Source of all values: a machine-learned model estimating the named method's output, not calculations or measurements. Some random noise has been added.

The value we adopt for the ML-estimated DFT-HSE06 E$_{b}$ (neutral defects, energy cost of separating the pair) of Br on Si's site next to interstitial F in zinc-blende SiGe (F-43m, an ordered alloy) is about 1.9 eV.
With the ML-estimated DFT-HSE06 functional, the pair binding energy for neutral defects (isolated defects minus complex) for interstitial Ag next to interstitial Cl in diamond-cubic Ge (Fd-3m) works out to 1.06 eV.
Property: binding energy (positive if they attract) (between neutral defects); system: a fluorine substitutional complexed with a fluorine substitutional in α-Ge; ML-estimated DFT-HSE06 value: about 2.0 eV.
The predicted complex binding energy (isolated defects minus complex) for neutral pair from neutral constituents for the Br–Re complex (Br_Ge–Re_Si) in zinc blende Si0.5Ge0.5 (F-43m, cubic, ordered alloy structure), using ML-estimated DFT-HSE06, is about 2.10 eV.
According to ML-estimated DFT-HSE06, the trap binding energy (last interstitial only, all species neutral, positive if trapped) for the complex formed when an interstitial molybdenum atom joins a vacancy whose nearest neighbours include four C in α-germanium equals 4.5 eV.
ML-estimated DFT-HSE06 puts the pairing energy (isolated defects minus complex) for neutral pair from neutral constituents for an Au-on-Ge substitution paired with a W-on-Ge substitution (AuGe–WGe) in zinc blende GeSi (ordered alloy phase) at 0.8 eV.
Evaluating the binding energy of the complex (neutral defects, energy cost of separating the pair) for the iron-zirconium pair (Fe_{Si}–Zr_{Si}) in zinc-blende SiGe (long-range-ordered alloy) with ML-estimated DFT-HSE06 gives 0.7 eV.
With the ML-estimated DFT-HSE06 functional, the binding energy (neutral pair from neutral constituents, energy cost of separating the pair) for Br on Si's site next to Fe on Ge's site in zinc-blende SiGe (F-43m, an ordered alloy) works out to 2.1 eV.
In this work, the total vacancy-dopant binding energy for a vacancy with two Mg and two Zn on neighbouring lattice sites in diamond-cubic germanium (No. 227) (remark: all defects neutral) at the ML-estimated DFT-HSE06 level is about 3.9 eV.
Note on a pair made of a Pt-for-Ge substitution and a F-for-Ge substitution (Pt_Ge–F_Ge) in zinc blende Si₀.₅Ge₀.₅ (ordered alloy): E_bind (positive = bound) for neutral pair from neutral constituents with ML-estimated DFT-HSE06 is 1.22 eV.
The entry for the fluorine interstitial bound to a complex of one vacancy and two B on adjoining lattice sites in diamond cubic Si (remark: all defects neutral) records the ML-estimated DFT-HSE06 stepwise interstitial binding energy as 3.3 eV.
For a nearest-neighbor Cr(Si)–C(Si) pair in elemental silicon-I, the binding energy (positive if they attract) (between neutral defects) expected from ML-estimated DFT-HSE06 is 0.65 eV.
In this work, the total binding energy (neutral cluster relative to all its separate neutral parts, positive if bound) for a complex of one vacancy and one Be and three Sn on adjoining lattice sites in diamond-cubic Ge (Fd-3m) at the ML-estimated DFT-HSE06 level is 2.4 eV.
[ML-estimated DFT-HSE06] The capture energy (drop in energy on adding one neutral interstitial to the neutral cluster) for an interstitial molybdenum atom bound to a complex of one vacancy and one Si on adjoining lattice sites in diamond-cubic germanium (Fd-3m, #227) is about 3.43 eV.
The value we adopt for the ML-estimated DFT-HSE06 overall cluster binding energy (all species neutral, positive when more stable than the fully separated parts) of the vacancy-dopant cluster NBV in Si-I is 3.2 eV.
For the Cl_i defect trapped by a single Ga3V defect in Si-I, the ML-estimated DFT-HSE06 sequential binding energy (energy with which the preformed neutral cluster holds one further neutral interstitial) is 4.8 eV.
